These calculated values have been blurred a little, so none is exact

Crystal & Symmetry & Case & Method & Binding energy E$_b$ (positive = bound) for Fermi energy at mid-gap [eV] \\
\hline
monoclinic HfO$_2$ & #14 & silicon-for-hafnium substitution complexed with a silicon-for-hafnium substitution & approximate DFT-HSE06 & 0.62 \\